# Approximate values from a learned model for known or invented materials

[ML-r2SCAN+rVV10] Zn₂ZrO₄ (space group P4₁22, No. 91), (001) facet: specific surface energy = 1.3 J/m^2
[ML-DFT (r2SCAN)] CeRuRh (space group Imma, No. 74), (121) facet: specific surface energy = 1.5 J/m^2